# Predictions of a model fitted to DFT for possibly hypothetical materials

AgSbCl2F4 (P42/m, #84) / ML-r2SCAN meta-GGA / mean electron effective mass: 0.66 electron masses